Estimated by a model fitted to DFT

{"compound": "P63/mmc Os(10-11) on P63/mmc AgCoO2(0001)", "method": "ML-estimated r2SCAN+rVV10", "remark": "this method failed a lab check: work of separation", "work of separation per unit area [J/m²]": 3.17}
{"compound": "bcc Mo(100)/rock-salt HgPo(100) interface", "method": "ML-estimated r2SCAN+rVV10", "work of separation per unit area [J/m²]": 3.12}
{"compound": "orthorhombic NiSi(001)/rock-salt TbTe(100) interface", "method": "ML-estimated r2SCAN+rVV10", "work of separation per unit area [J/m²]": 1.56}
{"compound": "Pm-3m VTc(110) on R-3m KLaS2(10-11)", "method": "ML-estimated r2SCAN+rVV10", "remark": "this method failed a lab check: work of separation", "work of separation per unit area [J/m²]": 1.53}
{"compound": "Cmcm CaTi2O4(021) on P-3m1 Ta2C(0001)", "method": "ML-estimated r2SCAN+rVV10", "work of separation per unit area [J/m²]": 3.67}
{"compound": "rhombohedral RbDyO2(0001)/TiO2(100) (P42/mnm) interface", "method": "ML-estimated r2SCAN+rVV10", "work of separation per unit area [J/m²]": 0.45}
{"compound": "Pm-3m PrMg(110) on P-31m Ta2N(10-10)", "method": "ML-estimated r2SCAN+rVV10", "work of separation per unit area [J/m²]": 2.78}
{"compound": "cubic SrHg(100)/fcc Rh(111) interface", "method": "ML-estimated r2SCAN+rVV10", "work of separation per unit area [J/m²]": 2.8}